Estimated by a model fitted to DFT

body-centered tetragonal In(110)/cubic RuAl(100) interface
functional: ML-estimated r2SCAN+rVV10
work of separation W_sep: 4.2 J m⁻²

Fm-3m Co2FeAl(111) on Im-3m W(111)
functional: ML-estimated r2SCAN+rVV10
work of separation W_sep: 5.09 J m⁻²